Machine-learning estimates, not calculations

Fm-3m Pt(100) on Fm-3m Au(110) by ML-estimated r2SCAN+rVV10 => interface separation energy 3.3 J/m2
I4/mmm TiAl3(112) on Cmcm SrSn(001) by ML-estimated r2SCAN+rVV10 => interface separation energy 1.3 J/m2
YPd3(111) [Pm-3m]/SrCl2(111) [Fm-3m] interface by ML-estimated r2SCAN+rVV10 (remark: this method failed a lab check: work of separation) => interface separation energy 0.6 J/m2
Ag(110) [Fm-3m]/ScB2(11-20) [P6/mmm] interface by ML-estimated r2SCAN+rVV10 => interface separation energy 2.2 J/m2
W2B(211) [I4/mcm]/CoB(210) [Pnma] interface by ML-estimated r2SCAN+rVV10 => interface separation energy 5.1 J/m2
Rb2TeCl6(110) [Fm-3m]/BN(110) [F-43m] interface by ML-estimated r2SCAN+rVV10 => interface separation energy 0.3 J/m2
ScAs(100) [Fm-3m]/Sr2ZnN2(110) [I4/mmm] interface by ML-estimated r2SCAN+rVV10 (remark: this method failed a lab check: work of separation) => interface separation energy 1.1 J/m2
NiAs(10-10) [P63/mmc]/Cu(100) [Fm-3m] interface by ML-estimated r2SCAN+rVV10 => interface separation energy 2.2 J/m2
HfB2(11-20) [P6/mmm]/TeO3(01-12) [R-3c] interface by ML-estimated r2SCAN+rVV10 (remark: this method failed a lab check: work of separation) => interface separation energy 5.5 J/m2
RbSmSe2(10-14) [R-3m]/CuInTe2(110) [I-42d] interface by ML-estimated r2SCAN+rVV10 => interface separation energy 0.4 J/m2
SrS(100) [Fm-3m]/SnSe(111) [Cmcm] interface by ML-estimated r2SCAN+rVV10 => interface separation energy 0.5 J/m2
ZrTe(10-11) [P-6m2]/LaSeF(0001) [P63/mmc] interface by ML-estimated r2SCAN+rVV10 (remark: this method failed a lab check: work of separation) => interface separation energy 1.1 J/m2
BaNb4O6(001) [P4/mmm]/AlAs(100) [F-43m] interface by ML-estimated r2SCAN+rVV10 (remark: this method failed a lab check: work of separation) => interface separation energy 1.6 J/m2
Al(100) [Fm-3m]/Pt3Te4(0001) [R-3m] interface by ML-estimated r2SCAN+rVV10 => interface separation energy 0.8 J/m2
YSi2(101) [I41/amd]/Ba3SnO(100) [Pm-3m] interface by ML-estimated r2SCAN+rVV10 => interface separation energy 1.4 J/m2
As2Se3(010) [P21/c]/TlBiS2(10-14) [R-3m] interface by ML-estimated r2SCAN+rVV10 => interface separation energy 0.4 J/m2